Surrogate-model predictions

According to ML-r²SCAN+rVV10, Pm-3m SmRh(111) on I41/amd MoB(001) has a work of interfacial separation of 3.4 J/m^2.
According to ML-r²SCAN+rVV10, Ni₃Sn₄(100) (C2/m) deposited on HfSi(001) (Pnma) has a work of interfacial separation of 2.8 J/m^2.
According to ML-r²SCAN+rVV10, TeO₃(0001) (R-3c) deposited on ZnGeO₃(0001) (R-3) has a work of interfacial separation of 2 J/m^2.
According to ML-r²SCAN+rVV10, F-43m LuNiSb(110) on I-42d AgGaTe2(110) has a work of interfacial separation of 1.7 J/m^2.
According to ML-r²SCAN+rVV10, V₅Si₃(110) (I4/mcm) deposited on Ba₂ZnAs₂(010) (Ibam) (remark: this method failed a lab check: work of separation) has a work of interfacial separation of 1.6 J/m^2.
At the ML-r²SCAN+rVV10 level, Ir₂P(110) (Fm-3m) deposited on Ga₂Se₃(010) (Cc) (remark: this method failed a lab check: work of separation) shows a work of interfacial separation of 1.6 J/m^2.
According to ML-r²SCAN+rVV10, InN(0001)A (P6₃mc) deposited on Tl₂PtCl₆(111) (Fm-3m) has a work of interfacial separation of 1.3 J/m^2.
At the ML-r²SCAN+rVV10 level, ZrSi(010) (Cmcm) deposited on ZnS(100) (F-43m) (remark: this method failed a lab check: work of separation) shows a work of interfacial separation of 1.4 J/m^2.
According to ML-r²SCAN+rVV10, Fd-3m Ti2C(100) on Fm-3m Ir(100) has a work of interfacial separation of 5.3 J/m^2.
According to ML-r²SCAN+rVV10, Hf₂Si(101) (I4/mcm) deposited on KLaO₂(10-14) (R-3m) (remark: this method failed a lab check: work of separation) has a work of interfacial separation of 1 J/m^2.
At the ML-r²SCAN+rVV10 level, FeB(001) (Pnma) deposited on PdGe(011) (Pnma) shows a work of interfacial separation of 2.2 J/m^2.
According to ML-r²SCAN+rVV10, NiSb₂(010) (Pnnm) deposited on ZnSiN₂(010) (Pna2₁) (remark: this method failed a lab check: work of separation) has a work of interfacial separation of 1.2 J/m^2.